Predictions of a model fitted to DFT for real and hypothetical materials.

We ran ML-r²SCAN shifted to the HSE06 gap + SOC on RbCaIrH6 [F-43m] and found that its photon energy hν at the 1 per micron onset of direct absorption is 4.71 eV.